Crystal, Space group, Theory, Estimated energy gap [eV]
Ag2InGaSe4, I-4, ML-HSE, 1.2
YTa2PO9, C2/c, ML-HSE, 5.3
Ag26Cr7O34, P2, ML-DD-r²SCANH with r²SCAN's spin-orbit coupling, 1.6
Rb4Mg3As2S2, Cccm, ML-HSE06+D3, 2.3
Np2OCl8, Immm, ML-HSE, 2.4
Ba2CdO3, Immm, ML-HSE, 2.1
MgCa7O8, Cm, ML-HSE, 5.4
Li5ClO6, R32, ML-HSE, 4.2